Rough figures, taken from calculations and perturbed at random

approximate HSE run on monoclinic HfO2 in P21/c, Lu on Hf's site next to interstitial Li (remark: some electrons of Lu_Hf–Li_i(-1) may be the host's own) finished: complex binding energy (energy cost of separating the pair) for (Lu_{Hf}–Liᵢ) (q = -1) from Lu_{Hf} (q = -1) + Liᵢ (q = 0) = 0.1 eV
approximate HSE run on theta-Al₂O₃, pair made of nitrogen incorporated on the oxygen sublattice and a missing oxygen atom finished: transition level ε(+1/-1) measured down from the CBM = 2.49 eV